Estimated by a model fitted to DFT

At the ML-predicted DFT-HSE06 level, Pt on C's site next to vanadium (V, which isn't a vacancy) on Si's site in 4H-SiC (P63mc) shows a complex binding energy for Fermi energy at mid-gap (positive means attraction) of 1.64 eV.

At the estimated HSE06 level, the Al_Zn-V_Se complex in zinc-blende ZnSe (remark: shallow levels aren't counted) shows a +3/+1 thermodynamic level (from VBM) of 0.98 eV.

According to ML-HSE06, the As_Ge-C_O pair in rutile GeO2 (remark: shallow levels aren't counted) has a transition level above valence band (+3/+1) of 1.49 eV.

According to ML-estimated HSE06, a complex of Ga on the Mg site and Hf substituting for Mg in periclase (MgO) has a charge-neutral pair binding energy of 1.35 eV.

At the ML-predicted HSE06 level, the nearest-neighbour configuration of F substituting for As and a single Te atom replacing As in zinc-blende GaAs (F-43m) (remark: shallow levels aren't counted) shows a +1/-1 thermodynamic level (from VBM) of 1.03 eV.

At the ML-HSE06 level, the Cu_i defect and Sr substituting for Si side by side in alpha-quartz SiO2 (P3221) (remark: shallow levels aren't counted) shows a 0/-1 level, VBM-referenced of 2.92 eV.

According to ML-HSE06, the nearest-neighbour pair of Ca occupying one In site and the Ge_In substitutional defect in bixbyite In2O3 has a reaction energy gain for Ca_In(-1) + Ge_In(+1) → Ca_In–Ge_In(0) of 0.55 eV.

According to surrogate HSE06, a nearest-neighbor pair of Lu replacing a Ti atom and F replacing an O atom in rutile TiO2 has a binding energy, neutral complex from neutral partners of 2.85 eV.

At the ML-estimated HSE06 level, the nearest-neighbour configuration of one Zn atom in place of a host Ge atom and substitutional Zn on the Ge site in germanium (remark: shallow levels aren't counted) shows a transition level for -1/-2 relative to the VBM of 0.15 eV.

At the ML-estimated r2SCAN level, Sn(i) in charge state 0 in Si2N2O (orthorhombic) shows a kinetic barrier to long-range diffusion of 0.89 eV.

According to surrogate HSE06, a single Li interstitial immediately neighbouring Mg occupying one Si site in diamond cubic Si (Fd-3m) has a binding energy (positive if they attract) (Fermi level at the valence band's top) of 0.44 eV.

At the ML-estimated HSE06 level, Be at an interstitial site next to the Zr-on-Zn substitution in wurtzite ZnO shows a binding energy (positive if they attract) (Fermi level at the valence band's top) of -1.77 eV.

According to estimated HSE06, the Li_i-O_i complex in monoclinic HfO2 has a binding energy (positive if they attract) (Li_i(+1) + O_i(-2) → Li_i–O_i(-1)) of 0.98 eV.

At the surrogate HSE06 level, a vacancy on the W sublattice directly beside As substituting for W in bulk 2H-WS2 shows an energy gain upon As_W(-1) + v_W(-1) → As_W–v_W(-2) of -0.1 eV.

At the surrogate r2SCAN level, the -4 state of Fe_Be with a neighbouring V_Be in BeO (wurtzite) shows a migration barrier of 1.94 eV.

At the surrogate HSE06 level, the Se-on-O substitution next to the Li-on-Al substitution in α-Al2O3 (R-3c) shows a reaction energy gain for Li_Al(+1) + Se_O(+3) → Li_Al–Se_O(+4) of 4.4 eV.

At the ML-predicted HSE06 level, a nearest-neighbor pair of F replacing a P atom and As replacing a P atom in zinc-blende InP (F-43m) (remark: shallow levels aren't counted) shows an energy of the +2/0 transition above the valence band top of 0.85 eV.

At the surrogate HSE06 level, a complex of a single Hf atom replacing Al and interstitial Fe at nearest-neighbour separation in wurtzite AlN shows a binding energy (attraction positive) for Hf_Al(-1) + Fe_i(0) → Hf_Al–Fe_i(-1) of 1.08 eV.

According to estimated r2SCAN, Ga_i, q = +3 in CaF2 (fluorite-type) has an activation energy for migration of 1.88 eV.

According to ML-HSE06, O replacing a N atom next to a Zr_Ga substitution in wurtzite GaN (P63mc) has a stabilization energy of the pair in O_N(+1) + Zr_Ga(+1) → O_N–Zr_Ga(+2) of -0.49 eV.

According to ML-predicted HSE06, the Mn_B-Ta_B pair in hexagonal BN (remark: shallow levels aren't counted) has a transition level for +2/+1 relative to the VBM of 1.37 eV.

According to surrogate r2SCAN, C-site Nb with an adjacent C vacancy in TiC (Fm-3m) (rock-salt) has a migration barrier of 4.93 eV.

At the ML-estimated HSE06 level, one Mn atom in an interstitial position and substitutional C on the O site on neighbouring sites in monoclinic ZrO2 shows a binding energy (positive if they attract) (Fermi level at the conduction band's bottom) of 0.04 eV.

According to ML-predicted r2SCAN, vacancy-assisted Zr on Ga sites (with V_Ga) [0] in GaSb (F-43m) (zinc-blende) has a diffusion barrier of 1.8 eV.

According to ML-predicted HSE06, a complex of Lu on the Si site and an O interstitial in beta-Si3N4 (remark: shallow levels aren't counted) has a (0/-1) level measured from the valence band maximum of 1.02 eV.

According to surrogate r2SCAN, diffusing Pd interstitials, q = +1 in YOF (R-3m) (rhombohedral) has a migration barrier of 1.65 eV.

According to ML-estimated HSE06, the C_O-V_Al pair in rhombohedral LaAlO3 (remark: shallow levels aren't counted) has a thermodynamic charge transition level (-4/-5) from the valence band of 4.19 eV.

According to ML-predicted HSE06, Mo on Ga's site next to interstitial Ga in monoclinic Ga2O3 has an equilibrium binding energy at the conduction band's bottom of 0.8 eV.

According to ML-HSE06, Be on Hf's site next to Be on Si's site in hafnon (HfSiO4) (remark: shallow levels aren't counted) has an energy of the -1/-2 transition above the valence band top of 1.75 eV.

According to surrogate HSE06, magnesium in place of one tungsten atom paired with interstitial lithium in bulk 2H-WSe2 (remark: shallow levels aren't counted) has a 0/-1 level relative to the VBM of 0.22 eV.

According to ML-predicted r2SCAN, interstitially diffusing Pd in charge state +1 in Y2O3 (Ia-3) (bixbyite) has a rate-limiting migration barrier of 0.84 eV.

At the ML-HSE06 level, Sn at a site normally held by Zn adjacent to a single O vacancy in crystalline InGaZnO4, with Ga and Zn ordered in rows (remark: shallow levels aren't counted) shows a transition level for +4/+2 relative to the VBM of 1.11 eV.